Surrogate-model predictions

body-centered cubic Ra (100) deposited on cubic C (100)
functional: surrogate r2SCAN+rVV10
remark: this method failed a lab check: work of separation
work of separation per unit area: 2.1 J m⁻²

hexagonal V2AlC (0001) deposited on hexagonal Sc2O2S (0001)
functional: surrogate r2SCAN+rVV10
remark: this method failed a lab check: work of separation
work of separation per unit area: 2 J m⁻²

TiSi2 (001) [Fddd] deposited on tetragonal NbP (001)
functional: surrogate r2SCAN+rVV10
work of separation per unit area: 4.2 J m⁻²

tetragonal CoGa3 (001) deposited on cubic SrMg (110)
functional: surrogate r2SCAN+rVV10
work of separation per unit area: 2.1 J m⁻²

Pnnm PtGe2(010) on F-43m InAs(100)
functional: surrogate r2SCAN+rVV10
remark: this method failed a lab check: work of separation
work of separation per unit area: 1 J m⁻²

hexagonal Zr (0001) deposited on wolframite-type ZnWO4 (110)
functional: surrogate r2SCAN+rVV10
remark: this method failed a lab check: work of separation
work of separation per unit area: 3.6 J m⁻²

Cu3Au-type NbIr3 (110) deposited on cubic NbO (100)
functional: surrogate r2SCAN+rVV10
work of separation per unit area: 4.9 J m⁻²

Co (0001)–Bi2O3 (010) (bismite structure) interface
functional: surrogate r2SCAN+rVV10
remark: this method failed a lab check: a work of adhesion's change between two substrates
interface separation energy: 1.2 J m⁻²